formula; space group; system; theory; remark; result
Tb₃SbO₇; No. 63; (010) slab, from the bulk band edges; ML-DFT-HSE06; 4f levels left out; VBM depth below vacuum 6.7 eV
amorphous Zn₀.₉Ta₀.₁O₀.₇P₀.₃ on top of GaN; -; -; ML-r2SCAN with hybrid band edges; "a learned potential made the glass; this method failed a lab check"; conduction-band offset ΔEc (Zn₀.₉Ta₀.₁O₀.₇P₀.₃ relative to GaN) 0.1 eV
R-3m Bi(01-12) on Pm-3m KHgF3(100); -; -; ML-r2SCAN+rVV10 with HSE06 band edges; this method failed a lab check; n-SBH 0.4 eV
KScCdHg₂Se₅; No. 194; -; ML-DFT-r2SCAN; -; predicted electronic band gap 0.9 eV
Cs₃LaAc₂S₆; No. 12; neutral S vacancy (VS), S-rich; ML-DFT-r2SCAN; -; defect formation enthalpy ΔHf 5.2 eV
AgInGeTe₄; No. 82; Sr-for-Ag substitution (SrAg); ML-r2SCAN+rVV10 with HSE06 band edges; further charges may be stable; ε(1+/0) − Ev 1.2 eV
Si4S5; I4/m; (110) surface; ML-DFT-r2SCAN; -; surface formation energy 0.0 J/m^2
a-SiO₂/a-HfO₂ interface with TlO_x interlayer; -; -; ML-DFT-r2SCAN; "a learned potential made the glass; this method failed a lab check; the HfO2 is largely crystalline"; Vth shift -1.16 V
La(HCO₂)₃; No. 160; -; ML-DFT-r2SCAN; -; high-frequency relative permittivity 2.9
BiScₓIn₁₋ₓO₃ (x = 0.5)/KNbO₃ interface grown on Ba₀.₅Sr₀.₅Hf₀.₇₅Ti₀.₂₅O₃(001); -; -; an ML model of a dielectric-dependent hybrid + SOC; this method failed a lab check; conduction-band edge of KNbO₃ above that of BiSc₀.₅In₀.₅O₃ -1.2 eV
Fm-3m ZrO₂(111)/Fd-3m Ca₂Nb₂O₇(110); -; -; ML-r2SCAN+rVV10 with HSE06 band edges; -; valence-band edge of ZrO₂ above that of Ca₂Nb₂O₇ -1.2 eV
1L-SnS/Ta(100) interface; -; -; ML-r2SCAN+rVV10; -; rigid work of separation 5.0 J/m^2
Nb₄AsP₃O₂₀; No. 216; neutral O vacancy (VO), O-rich; ML-DFT-r2SCAN; -; defect formation enthalpy ΔHf 2.1 eV
Nd₂NiZnSi₂; No. 25; -; ML-DFT-r2SCAN; 4f levels left out; predicted electronic band gap 0.0 eV
Sr₃Ni₇Ga₂; No. 166; -; ML-DFT-r2SCAN; -; bulk modulus B 90 GPa
CdZr gate electrode on amorphous HfO₂; -; -; ML-DFT-r2SCAN; a learned potential made the glass; unrelaxed work of adhesion 1.8 J/m^2
Li4TiOsO6; C2; -; ML-DFT-r2SCAN; -; average electron effective mass 6 m₀
MgFeGaO₄; No. 74; -; ML-r2SCAN+U+rVV10 and HSE06; -; total (electronic + ionic) dielectric constant 12
Ba(110) on LaGaO3(010) (orthorhombic perovskite structure); -; -; ML-r2SCAN+rVV10 with HSE06 band edges; -; n-SBH 1.8 eV
Ba₃Th₃ZrZnO₁₂; No. 62; -; ML-DFT-r2SCAN; -; predicted electronic band gap 3.9 eV
La₃Lu₃GaPbS₂₀; No. 143; -; ML-DFT-r2SCAN; -; shear modulus of elasticity 20 GPa
P63/mmc Ti(10-10) on C2/c ZnSiO3(110); -; -; ML-r2SCAN+rVV10 with HSE06 band edges; this method failed a lab check; n-SBH 1.4 eV
largely disordered Zn₃Os gate electrode on amorphous HfSiO₄; -; -; ML-DFT-r2SCAN; a learned potential made the glass; unrelaxed work of adhesion 1.0 J/m^2
P6/mmm AlB₂(10-11)/C2/c Y₂SiO₅(10-1); -; -; ML-r2SCAN+rVV10; this method failed a lab check; ideal work of separation 1.1 J/m^2